Task: estimate the ML model of a dielectric-dependent hybrid+SOC result for the strontium stannate/PbHfxTi1−xO3 (x = 0.5) heterojunction grown on LaGa0.25Sc0.75O3(001) (remark: this method failed a lab check).
Answer: valence band offset E_v(SrSnO3) − E_v(PbHf0.5Ti0.5O3) -1.62 eV